Estimated by a model fitted to DFT

* cubic SrN<sub>2</sub>O<sub>6</sub>(110)/β-Ba<sub>2</sub>TiO<sub>4</sub>(10-1) junction: ML-estimated r2SCAN+rVV10 interface separation energy 0.81 J m⁻²
* tetragonal WB(001)/cubic PbS(110) junction: ML-estimated r2SCAN+rVV10 (remark: this method failed a lab check: work of separation) interface separation energy 1.22 J m⁻²
* hexagonal Zn(0001)/L12 NbRh<sub>3</sub>(111) junction: ML-estimated r2SCAN+rVV10 interface separation energy 3.23 J m⁻²
* tetragonal CoPt(001)/trigonal Sc<sub>2</sub>C(0001) junction: ML-estimated r2SCAN+rVV10 interface separation energy 3.96 J m⁻²
* cubic Ge(100)/rhombohedral KLaTe<sub>2</sub>(01-12) junction: ML-estimated r2SCAN+rVV10 interface separation energy 0.94 J m⁻²
* rhombohedral NaErS<sub>2</sub>(0001)/TiO<sub>2</sub>(110) (P4<sub>2</sub>/mnm) junction: ML-estimated r2SCAN+rVV10 interface separation energy 0.48 J m⁻²
* AlB2-type YSi<sub>2</sub>(11-20)/hexagonal Re(0001) junction: ML-estimated r2SCAN+rVV10 interface separation energy 3.45 J m⁻²
* η′-Cu<sub>6</sub>Sn<sub>5</sub>(100)/cubic Ir(111) junction: ML-estimated r2SCAN+rVV10 interface separation energy 3.33 J m⁻²
* trigonal MgI<sub>2</sub>(0001)/monoclinic HgCdO<sub>2</sub>(100) junction: ML-estimated r2SCAN+rVV10 interface separation energy 0.32 J m⁻²
* CsCl-type PrCd(111)/tetragonal Ti<sub>5</sub>Se<sub>4</sub>(100) junction: ML-estimated r2SCAN+rVV10 interface separation energy 1.29 J m⁻²
* P4/mbm Mo3B2(110) on Fd-3m ZrW2(110): ML-estimated r2SCAN+rVV10 interface separation energy 6.12 J m⁻²
* orthorhombic Ta<sub>5</sub>B<sub>6</sub>(010)/hexagonal WS<sub>2</sub>(0001) junction: ML-estimated r2SCAN+rVV10 (remark: this method failed a lab check: work of separation) interface separation energy 0.39 J m⁻²